# Properties predicted by machine learning (not simulated directly)

Formula  Space group  System  Functional  Remark  Result
trigonal CsK2ScP2O8  P-3m1, trigonal  300 K  ML-r2SCAN meta-GGA  -  lattice contribution to thermal conductivity in the isotopically pure limit 1.57 W/m-K
orthorhombic Pt3AuNb12  Pmmm, orthorhombic  -  ML-r2SCAN meta-GGA  -  ωp 2.46 eV
fcc Rh (111)/rhombohedral RbNdO2 (10-14)  -  -  ML-r2SCAN+rVV10 with HSE06 band edges  this method failed a lab check; 4f levels left out  Ec − EF at the interface 2.31 eV
triclinic SnSc2MgTe3Se2  P-1, triclinic  scandium vacancy hopping, ion charge: 2, path: the easiest  ML-r2SCAN+rVV10 on a learned potential's paths  -  Em 1.32 eV
monoclinic Au8Ag2Pd  C2/m, monoclinic  neutral V_Ag center, at the Ag-rich extreme  ML-r2SCAN meta-GGA  -  formation energy 0.74 eV
YRh on Ga2AsSb(110)  -  -  ML-r2SCAN with HSE06 band edges  this method failed a lab check  Ec − EF at the interface -0.01 eV
amorphous Al59La41 oxynitride with 7% N  -  -  ML-r2SCAN meta-GGA  a learned potential made the glass  low-frequency dielectric constant 15.9
tetragonal BaAu2O4 (100) on rhombohedral NiCl2 (0001)  -  -  ML-r2SCAN+rVV10 with HSE06 band edges  -  Ev(BaAu2O4) - Ev(NiCl2) 1.18 eV